Estimates, from a fitted model

Columns: ML-estimated melting point T_m [K]; ML-estimated atomic volume [Å³]; ML-estimated Young's modulus [GPa]; ML-estimated thermal conductivity [W/(m K)]
MnTe₃ | 990 29.0 49.8 1.28
NbBr₂ | 1154 25.9 36.3 2.79
Rb₃CeBr₆ | 942 40.4 17.3 0.65
Tl4CdGe2As4S13 | 762 25.3 31.0 0.56
Si₂Te₃H₂ | 504 26.7 19.0 2.75
Bi(GaS2)3 | 1201 22.8 54 1.16
Yb5Ce2Al4Ag3 | 1015 25.7 64 9.2
Y₀.₉₂Er₀.₀₈Se | 2230 23.4 88 15.2
K₁₀O₃ | 672 45.6 7.2 37.8
K₂Pt | 921 32.0 24.8 1.98
Hg₉Tb₅Br₆ | 1101 26.6 47.6 12.1
BSe | 1281 16.40 86 80
Ru₃Si | 2043 13.15 313 18.6
GdNa | 896 35.9 22.1 19.5
Sc₃Fe | 1305 20.4 83 4.35
MgAg₂ | 1054 17.73 64 190
Zr0.95La0.05Br3.1 | 847 31.7 22.9 0.90
MoO(Sb₂O₇) | 1318 12.60 192 5.6
Nd₂₆Au₈Ga₉ | 1192 27.4 52 2.35
MnCu₂ | 1281 12.99 117 63
Rb2ICl6 | 739 29.6 16.9 0.57
Cd3Cs9F23Mn2 | 956 19.47 36.5 0.79
MnZnNiO4 | 1599 10.14 172 4.55
Ba₃Cs₆Ho₂P₄Se₁₉ | 1194 32.9 26.4 0.469
K₂SnAs₂ | 906 33.0 25.3 1.27
HfBr₄ | 685 32.7 17.1 0.90
Ba2Mg [Pnma] | 880 47.9 18.1 9.7
MnSnPd | 1184 19.46 74 17.1
SrGd3PtF15 | 1105 14.07 71 1.32
ZrIn | 1848 21.9 145 27.3
Cr₂Zn₆N₁₁Br₉ | 740 21.8 29.0 1.69
AsK₃Se₄ | 841 31.3 15.5 0.88